Estimates, from a fitted model

For each compound: ML-estimated thermal conductivity k [W/(m K)]; ML-estimated mean atomic volume [Å³]; ML-estimated enthalpy of formation [eV/at.]
zinc silicide (Zn$_2$Si) 8.5, 17.36, -0.06
zirconium titanium cobalt antimonide (Zr$_{0.9}$Ti$_{0.1}$CoSb) 11.9, 18.46, -0.77
dysprosium magnesium antimonide (DyMg$_2$Sb$_2$) 3.13, 27.5, -0.78
O1 Sb1 Se2 Tm1 1.50, 21.8, -1.73
barium zinc phosphide (Ba$_2$ZnP$_2$) 1.28, 28.9, -1.05
AgLaSeO 1.76, 19.79, -2.19
Ga1 Ge1 Te3 1.04, 29.8, -0.27
cubic Li$_3$NbSe$_{0.1}$S$_{3.9}$ (#215) 2.97, 24.0, -1.31
Yb3Ga5Se12 1.25, 25.2, -1.23
SiC$_{0.95}$Sn$_{0.05}$ 109, 10.76, -0.29
cubic zirconium iridium mercury antimonide (Zr$_{1.12}$Ir$_{0.196}$Hg$_{0.784}$Sb$_{0.9}$) (#216) 5.2, 22.1, -0.68
Mg2Ge0.9Si0.1 4.26, 21.7, -0.35
Fe1 Ge3 Li1 O8 4.09, 11.20, -1.95
Ag2 Ge1 Se4 Sr1 0.51, 25.3, -0.77
Fe2 O12 Si3 Zn3 5.0, 10.20, -2.41
thallium niobium selenide (Tl$_3$NbSe$_4$) 0.347, 30.1, -0.58
Sc3TbO6 4.60, 12.21, -3.93
lithium nickel arsenide (LiNiAs) 12.1, 14.09, -0.52
Zr-Tm-Ni-Bi compound Zr$_{0.04}$Tm$_{0.96}$NiBi 2.94, 21.6, -0.74
Fe6 K2 O15 P2 4.04, 12.64, -2.06
F3 Mg3 O3 Sc1 6.4, 10.89, -3.66
Al-Ni compound Al$_2$Ni 91, 14.57, -0.47
Fe1 K1 Mo2 O8 2.67, 16.38, -1.98
Fe1.94Mg0.06SiO4 2.96, 10.83, -2.22
CeCo4P12 13.2, 14.19, -0.64
cesium silver chloride (CsAg$_2$Cl$_3$) 0.194, 28.8, -1.19
CdTe$_{0.47}$S$_{0.53}$ 2.85, 28.6, -0.62
Si2Pt 30.1, 15.51, -0.44
orthorhombic barium terbium molybdenum selenide (BaTbMo$_2$Se$_8$) (#61) 0.93, 27.5, -1.03
CsEr0.59Lu0.41F4 1.54, 18.56, -3.95
potassium titanium oxide (K$_4$TiO$_4$) 1.48, 19.16, -2.33
orthorhombic Fe2 Ge1 O5 (#58) 6.0, 11.51, -1.77